Neural-network predictions for materials that may not exist:

We ran ML-HSE on orthorhombic Ba₈Mn₃Os₄WO₂₄ [Amm2, no. 38] and found that its predicted band gap is 1.08 eV.

When triclinic Sr₄ScCo₃O₁₂ [P1̄, no. 2] is calculated with ML-HSE, the predicted band gap is 1.31 eV.

When Rb2Ra2Si3O9 [Pc] is calculated with ML-HSE, the predicted band gap is 5.61 eV.

We ran ML-DD-r²SCANH with spin-orbit coupling on LuSc3O6 [Ibca] and found that its predicted band gap is 6.63 eV.

We ran ML-HSE on monoclinic Ba₃NBr₃ [C2/m, no. 12] and found that its predicted band gap is 2.56 eV.

We ran ML-G0W0 with spin-orbit coupling on trigonal CsCaNpCl₆ [P3̄1c, no. 163] and found that its predicted band gap is 5.18 eV.

When Mg23PtN16 [P1] is calculated with ML-HSE, the predicted band gap is 1.19 eV.

When orthorhombic Ba₂TiO₄ (barium orthotitanate) [Pnma, no. 62] is calculated with ML-HSE, the predicted band gap is 5.80 eV.

We ran ML-DD-r²SCANH with spin-orbit coupling on monoclinic Bi₃GaS₆ [P2₁/m, no. 11] and found that its predicted band gap is 1.63 eV.

We ran ML-DD-RSH-CAM with spin-orbit coupling on orthorhombic Sr₃AlSb₃ [Cmce, no. 64] and found that its predicted band gap is 1.01 eV.

When monoclinic FrLuGeSe₃ [P2₁/m, no. 11] is calculated with ML-HSE, the predicted band gap is 1.57 eV.

We ran ML-HSE on monoclinic NaDyTeS [P2/c, no. 13] (remark: 4f levels left out) and found that its predicted band gap is 2.03 eV.

We ran ML-HSE on hexagonal SnCrTe₂ [P6₃/mmc, no. 194] and found that its predicted band gap is 0.00 eV.

We ran ML-HSE on trigonal CsPbHgF₆ [P3m1, no. 156] and found that its predicted band gap is 1.60 eV.

When Zr8Hg15Se18S13 [C2/c] is calculated with ML-HSE, the predicted band gap is 1.57 eV.

We ran ML-HSE on hexagonal BaLu₂Se₄ [P6̄, no. 174] and found that its predicted band gap is 2.17 eV.